These calculated values have been blurred a little, so none is exact.

Our approximate DFT-HSE06 estimate of the binding energy (positive if they attract) (between neutral defects) for the complex formed by substitutional B and substitutional In in alpha-Ge is 0.6 eV.
For reference, the approximate DFT-r2SCAN migration barrier (in all three dimensions) for interstitial As diffusion in Cu₂O (Pn3̄m, #224, cuprite, 1- charge state) (remark: The lowest form's or the saddle's largest moves, in the smaller cell and then in HSE06, add up to over 0.8 Å, so HSE06's value is less sure) is about 0.75 eV.
In approximate DFT-r2SCAN, the upper bound on the migration barrier (in all three dimensions) associated with interstitial Ru diffusion in Al₂O₃ (R3̄c, #167, corundum, 2+ charge state) (remark: At the highest saddle the closed shell isn't the lowest electronic state) is 5.23 eV.
The predicted shift of the band offsets (GaP less Si) for Mg in place of Si at the interface of GaP on Si(001) (1.69×10¹⁴ per cm²), using approximate DFT-r2SCAN, is 0.46 eV.
The metastable transition level above valence band (+3/+2) that approximate DFT-r2SCAN assigns to the complex formed by a C-for-O substitution and an Y-for-Hf substitution in ordered Hf₀.₅Zr₀.₅O₂ (Pc, #7, chemically ordered alloy) (remark: the host may rearrange around C_O–Y_Hf(+3)) is 2.6 eV.
Entry for In substituting for Ge at the interface between GaAs and the Ge(001) substrate (0.78×10¹⁴ atoms/cm²): approximate DFT-r2SCAN segregation energy (from the interior of Ge) = about -0.70 eV.
The short answer is that the approximate r²SCAN with HSE06 band edges hole barrier for Si(111) with a PtIn₂ overlayer (remark: this method failed its lab check) is about 0.64 eV.
According to approximate DFT-r2SCAN, the upper bound on the migration barrier (within the (0 1 0) plane) for interstitial As diffusion in ordered Hf₀.₅Zr₀.₅O₂ (Pc, #7, ordered ferroelectric, 5+ charge state) equals about 3.07 eV.
